Learned estimates of DFT results for real and hypothetical materials (not calculations).

We ran ML-r2SCAN on amorphous Y27.2P6.6Ge2.9O63.2 (remark: a learned potential made the glass) and found that its static dielectric constant is 14.6.
When ordered K2ZnSn0.5Si0.5 [#38] is calculated with ML-r2SCAN, the electron effective mass is 0.67 electron masses.